Estimated by a model fitted to DFT

PtSn(10-11)/Ta5B6(010) was studied in ML-predicted r²SCAN+rVV10, where its work of separation per unit area equals 3.66 J m-2.

Within ML-predicted r²SCAN+rVV10, PdTe2(0001)/YH2(110) is found to have a work of separation per unit area of 1.81 J m-2.

Within ML-predicted r²SCAN+rVV10, Ta3B2(100)/Mo3Ge(100) is found to have a work of separation per unit area of 4.86 J m-2.

Within ML-predicted r²SCAN+rVV10, Pt(001)/WSi2(110) (molybdenum disilicide structure) (remark: this method has passed no lab check, and failed one on pairs that react) is found to have an interface separation energy of 4.81 J m-2.

Within ML-predicted r²SCAN+rVV10, I4/mmm WSi2(001) on P4/mmm TaRu(111) is found to have a work of separation per unit area of 4.83 J m-2.

Ir(001)/SrVO3(110) (cubic perovskite structure) was studied in ML-predicted r²SCAN+rVV10 (remark: this method has passed no lab check, and failed one on pairs that react), where its interface separation energy equals 1.79 J m-2.

CuGaSe2(101)/TlAsS2(001) was studied in ML-predicted r²SCAN+rVV10, where its work of separation per unit area equals 0.36 J m-2.

Nb5Te4(100)/TbZn(100) was studied in ML-predicted r²SCAN+rVV10, where its work of separation per unit area equals 1.61 J m-2.

Within ML-predicted r²SCAN+rVV10, PdGe(011)/Pd7Se2(001) is found to have a work of separation per unit area of 2.59 J m-2.

FeAl6(001)/TcP3(100) was studied in ML-predicted r²SCAN+rVV10 (remark: this method failed a lab check: work of separation), where its work of separation per unit area equals 2.22 J m-2.

Within ML-predicted r²SCAN+rVV10, TiAl3(001)/BaB2Se6(001) (remark: this method failed a lab check: work of separation) is found to have a work of separation per unit area of 1.81 J m-2.

Se(10-10)/Na2Te(111) was studied in ML-predicted r²SCAN+rVV10, where its work of separation per unit area equals 0.34 J m-2.